## amorphous In49Si32Er19 oxide
ML-r2SCAN results
remark: a learned potential made the glass
formation energy per atom: -2.60 eV per atom

## a-As43Sb9S48
ML-r2SCAN+D3 results
remark: a learned potential made the glass
formation energy per atom: -0.05 eV per atom

## amorphous 64.2SiO2·23.5La2O3·12.3TiO2
ML-r2SCAN results
remark: a learned potential made the glass
formation energy per atom: -3.28 eV per atom

## a-Si0.82Mg0.18O1.067N0.502
ML-r2SCAN results
remark: a learned potential made the glass
formation energy per atom: -2.24 eV per atom

## amorphous 75.8SiO2·9.9Ta2O5·14.3SrO
ML-r2SCAN results
remark: a learned potential made the glass
formation energy per atom: -2.99 eV per atom

## a-Si0.48La0.38Al0.14O1.265N0.316
ML-r2SCAN results
remark: a learned potential made the glass
formation energy per atom: -2.89 eV per atom

## a-Ge23As18Te13Se46
ML-r2SCAN+D3 results
remark: a learned potential made the glass
formation energy per atom: -0.07 eV per atom

## amorphous 78SiO2·22Al2O3
ML-r2SCAN results
remark: a learned potential made the glass
formation energy per atom: -2.96 eV per atom

## amorphous Ga27As7Se39Ge27
ML-r2SCAN+D3 results
remark: a learned potential made the glass
formation energy per atom: -0.32 eV per atom

## a-Ga5Ge37Si16Te42
ML-r2SCAN+D3 results
remark: a learned potential made the glass
formation energy per atom: 0.05 eV per atom

## a-Si0.37Sc0.35Ta0.28O1.405N0.373
ML-r2SCAN results
remark: a learned potential made the glass
formation energy per atom: -2.74 eV per atom

## amorphous 64.2La2O3·19.3Al2O3·16.5SiO2
ML-r2SCAN results
remark: a learned potential made the glass
formation energy per atom: -3.45 eV per atom